praseodymium aluminate (11-20) with a magnesium oxide (100) overlayer, coincidence cell 2 by ML-r2SCAN+rVV10 with HSE06 band edges (remark: 4f levels left out) => valence band offset (MgO relative to PrAlO3) 1.0 eV
rhombohedral alumina (01-12) with a lanthanum copper oxyselenide (100) overlayer by ML-r2SCAN+rVV10 with HSE06 band edges => valence band offset (LaCuOSe relative to Al2O3) 3.1 eV
BaCd17Zn18Se36 in I-42m, no. 121 by ML-HSEsol => formation energy per atom -0.8 eV per atom
Ag2CoZrO4 in P2/m, no. 10, (11-1) facet by ML-r2SCAN meta-GGA => E_vac − E_VBM 4.8 eV